Within ML-r2SCAN and r2SCAN+rVV10, ZrCu2BaS4 (space group I222, No. 23) is found to have a total (electronic + ionic) dielectric constant of 12.2.

Within ML-r2SCAN+rVV10, ScCe3K4S8 (space group P-1, No. 2) is found to have a hole mass of 48 mₑ.

Within ML-r2SCAN, Ga4RuY5 (space group P4/mmm, No. 123) is found to have a Drude plasma frequency of 3.59 eV.

Y4PdSn3 (space group P4/mmm) was studied in ML-r2SCAN, where its Drude plasma frequency equals 3.55 eV.

Within ML-r2SCAN, Ag6VWSe8 (space group F-43m) is found to have a heat of formation of -0.31 eV/atom.

Within ML-HSE06, MnCs3O2 (space group Pnnm, No. 58) is found to have an estimated bandgap energy of 1.99 eV.

Within ML-r2SCAN, SrRhZnSn2 (space group P4/nmm) is found to have a Drude plasma frequency of 4.72 eV.

Within ML-r2SCAN+rVV10 with HSE06 band edges, monolayer h-BN contacted by Ti3C2Cl2 (remark: this method failed a lab check) is found to have an n-SBH of 3.57 eV.

Within ML-r2SCAN+rVV10, In2LiSbTe2 (space group Cmc21, No. 36) is found to have a compression modulus of 31.1 GPa.

Within ML-r2SCAN, Mg6In5Ir6Au (space group Fd-3m) is found to have a Drude plasma frequency of 3.03 eV.

CaTl2O4 (space group Cmcm, No. 63) was studied in ML-r2SCAN, where its m_e* equals 0.220 mₑ.

C12H11TaO7 (space group P-1, No. 2) was studied in ML-r2SCAN+rVV10, where its heat of formation equals -0.61 eV/atom.

the β-Al1.5Ga0.5O3–β-Ga2O3 heterointerface on β-Al0.25Ga1.75O3(001) was studied in an ML model of a dielectric-dependent hybrid + spin-orbit coupling (remark: this method failed a lab check), where its conduction band step from β-Al1.5Ga0.5O3 to β-Ga2O3 equals -1.31 eV.

Within ML-r2SCAN, CuAg2BaF6 (space group P21/c, No. 14) is found to have a hole mass of 8.0 mₑ.

Within ML-r2SCAN, WTa12O33 (space group C2, No. 5) is found to have a shear modulus μ of 76 GPa.

Within ML-r2SCAN, a ZrZn3(1 1 2) slab (space group I4/mmm, No. 139) is found to have a WF of 4.06 eV.